Estimates, from a fitted model

Columns: ML-estimated optical refractive index; ML-estimated bulk modulus [GPa]; ML-estimated band gap [electron volts]; ML-estimated formation enthalpy [eV/atom]; ML-estimated Debye temperature [K]
Ga$_{0.8}$La$_{0.2}$O$_2$ is 1.88 135 4.3 -2.1 428
Si$_3$Zn$_3$Cr$_2$Te$_{12}$ [Ia-3d] is 3.50 35.8 0.64 -0.35 194
Cs$_2$Fe$_2$Cr$_3$O$_{12}$ is 2.03 30.4 1.6 -1.9 269
PH$_4$Cl is 1.69 11.0 6.1 -0.32 273
Y2SeS4 is 2.55 60 1.9 -1.8 292
CaSbH5O6 is 1.66 54 4.7 -1.6 431
CdSiS3 [Pbca] is 2.33 37.7 3.2 -0.8 260
ZnCrO4 is 2.10 77 2.3 -1.7 435
ZrCr$_2$O$_{12}$H$_8$ is 1.83 26.3 2.9 -1.6 344
PrI₃O₉ is 1.99 45.8 4.1 -1.1 240
SrErCr$_{0.55}$Zn$_{1.45}$O$_6$ is 2.05 124 2.2 -2.7 400
Ho3B5O12 is 1.81 191 6.9 -3.3 640
K$_{0.4}$LiCs$_{0.6}$SO$_4$ [P6$_3$] is 1.51 30.7 7.5 -2.1 324
NaScSi$_2$Ge$_2$O$_{10}$ is 1.68 106 5.8 -2.8 550
CBr3 is 1.96 8.5 3.7 0.00 126
HoBrO is 2.01 46.6 5.6 -3.3 234
Ba$_2$SbF$_7$ [P2$_1$/c] is 1.55 36.2 5.4 -3.5 238
Nb$_2$Sn$_2$S$_7$ is 3.46 42.8 1.0 -0.8 254
K$_2$FeSO$_4$F$_3$ is 1.55 37.5 2.6 -2.3 334
SnVO(AsO$_4$) is 2.05 80 1.6 -1.9 383
Mn4Zn2Sb2C4O29 is 1.90 26.4 2.2 -1.3 299
ZnPH$_6$NO$_5$ is 1.55 32.2 5.8 -1.4 386
Mg$_2$VHO$_5$ is 1.81 83 3.7 -2.5 564
Cd$_3$S$_4$ is 2.54 53 2.0 -0.60 223
Rb2Zn2(SO4)3 is 1.57 32.0 6.4 -1.8 319
K3Na0.25Li0.75S2O8 is 1.50 34.2 7.8 -2.1 366
Al0.99Ga0.01Sb is 3.28 57 1.7 -0.25 295
NdTlW$_2$O$_8$ is 2.17 111 3.6 -2.5 300
EuBeCd$_2$SiSb$_4$ is 3.84 48.1 0.64 -0.32 194
NH$_4$Co$_{0.98}$Ni$_{0.02}$Cl$_3$ is 1.72 19.6 3.6 -0.77 279
Tl$_3$CoI$_5$ is 2.46 14.6 2.4 -0.54 96.5
CeGa$_3$S$_6$ is 2.36 51 2.3 -1.3 289